Estimated by a model fitted to DFT

[surrogate HSE06] 4H-silicon carbide (P6_3mc), diffusion of C-site W via C vacancies, +3 charge state: migration barrier = 4.88 eV